Machine-learning estimates, not calculations

* P63/mmc Hf(0001)/Cmcm Nb2B3(010) interface: ML-predicted r2SCAN+rVV10 separation work 4.24 J m-2
* C2/m Ta2Te3(20-1)/Im-3m K(100) interface: ML-predicted r2SCAN+rVV10 separation work 0.84 J m-2
* F-43m GaAs(100) on P41212 SiO2(001): ML-predicted r2SCAN+rVV10 separation work 1.43 J m-2
* P6/mmm ThNi2(10-11)/Pm-3n W(100) interface: ML-predicted r2SCAN+rVV10 separation work 4.36 J m-2
* Pm-3m HfRu(100)/P63/mmc VP(10-10) interface: ML-predicted r2SCAN+rVV10 separation work 3.98 J m-2
* Pnma Co2Si(100)/Fm-3m Cs2SnCl6(100) interface: ML-predicted r2SCAN+rVV10 (remark: this method failed a lab check: work of separation) separation work 0.55 J m-2
* P6/mmm ThNi2(10-11) on P-3m1 MgO2H2(0001): ML-predicted r2SCAN+rVV10 (remark: this method failed a lab check: work of separation) separation work 0.93 J m-2
* P63/mmc Zr(0001)/R-3c GaF3(0001) interface: ML-predicted r2SCAN+rVV10 (remark: this method failed a lab check: work of separation) separation work 3.03 J m-2